Approximate values from a learned model for known or invented materials (not first-principles results)

HfMo₂/InP(110) was studied in ML-r²SCAN with HSE06 band edges (remark: this method failed a lab check), where its n-type Schottky barrier equals 0.3 eV.

Within ML-r²SCAN with HSE06 band edges, YNi₃/AlN(101̄0) (remark: this method failed a lab check) is found to have an n-type Schottky barrier of 2.8 eV.

TaPd₂/InP(001) was studied in ML-r²SCAN with HSE06 band edges (remark: this method failed a lab check), where its n-type Schottky barrier equals 0.4 eV.

Within ML-r²SCAN with HSE06 band edges, YTe/c-BN(001) (remark: this method failed a lab check) is found to have an n-type Schottky barrier of 3.1 eV.

Within ML-r²SCAN with HSE06 band edges, CuAl₂/c-BN(001) (remark: this method failed a lab check) is found to have an n-type Schottky barrier of 2.8 eV.

TaAl₃/Ge(111) was studied in ML-r²SCAN with HSE06 band edges (remark: this method failed a lab check), where its n-type Schottky barrier equals 0.6 eV.

Within ML-r²SCAN with HSE06 band edges, CoSb/c-BN(110) (remark: this method failed a lab check) is found to have an n-type Schottky barrier of 2.9 eV.

Within ML-r²SCAN with HSE06 band edges, VNi₃/Si(110) (remark: this method failed a lab check) is found to have an n-type Schottky barrier of 0.5 eV.

CoSn₂/3C-SiC(001) was studied in ML-r²SCAN with HSE06 band edges (remark: this method failed a lab check), where its n-type Schottky barrier equals 0.6 eV.

Within ML-r²SCAN with HSE06 band edges, NiZn/Si(110) (remark: this method failed a lab check) is found to have an n-type Schottky barrier of 0.5 eV.

Within ML-r²SCAN with HSE06 band edges, HfOs on Ge(001) (remark: this method failed a lab check) is found to have an n-type Schottky barrier of 0.4 eV.

Within ML-r²SCAN with HSE06 band edges, LaSn₃/ZnS(001) (remark: this method failed a lab check) is found to have an n-type Schottky barrier of 1.0 eV.

Within ML-r²SCAN with HSE06 band edges, ZrVSi/3C-SiC(110) (remark: this method failed a lab check) is found to have an n-type Schottky barrier of 0.5 eV.

PdSn on F-terminated diamond(111) was studied in ML-r²SCAN with HSE06 band edges (remark: this method failed a lab check), where its n-type Schottky barrier equals 0.8 eV.

Within ML-r²SCAN with HSE06 band edges, Ni₃Ga/GaN(0001̄) (remark: this method failed a lab check) is found to have an n-type Schottky barrier of 1.4 eV.

Within ML-r²SCAN with HSE06 band edges, RuB₂/SiGe(110) (remark: this method failed a lab check) is found to have an n-type Schottky barrier of 0.7 eV.

Within ML-r²SCAN with HSE06 band edges, ErBi/Si(001) (remark: this method failed a lab check; 4f levels left out) is found to have an n-type Schottky barrier of 0.3 eV.

Nb3Pt on GaN(10-10) was studied in ML-r²SCAN with HSE06 band edges (remark: this method failed a lab check), where its n-type Schottky barrier equals 0.9 eV.

Within ML-r²SCAN with HSE06 band edges, TaSi₂/β-Ga₂O₃(100) (remark: this method failed a lab check) is found to have an n-type Schottky barrier of 0.4 eV.

Within ML-r²SCAN with HSE06 band edges, Pd₂As/Si(001), with Ga segregated at the interface (remark: this method failed a lab check) is found to have an n-type Schottky barrier of 0.6 eV.

TiAl₃/GaSb(001) was studied in ML-r²SCAN with HSE06 band edges (remark: this method failed a lab check), where its n-type Schottky barrier equals 0.3 eV.

Ta₂Se/Ge(110) was studied in ML-r²SCAN with HSE06 band edges (remark: this method failed a lab check), where its n-type Schottky barrier equals 0.5 eV.

Within ML-r²SCAN with HSE06 band edges, RhSn on α-Ga2O3(11-20) (remark: this method failed a lab check) is found to have an n-type Schottky barrier of 0.9 eV.

Within ML-r²SCAN with HSE06 band edges, Co on AlN(000-1) (remark: this method failed a lab check) is found to have an n-type Schottky barrier of 3.0 eV.